Approximate values from a learned model for real and hypothetical materials:

Compound; Method; Remark; Static dielectric constant
amorphous Sc94Ti6 oxide; ML-r²SCAN; a learned potential made the glass; 20.8
60HfO2·34GeO2·6SiO2 glass; ML-r²SCAN; a learned potential made the glass; 13.2
65ZnO·20SnO2·15GeO2 glass; ML-r²SCAN; a learned potential made the glass; 13.0
64.2HfO2·25.8Ga2O3·10.1ZrO2 glass; ML-r²SCAN; a learned potential made the glass; 16.3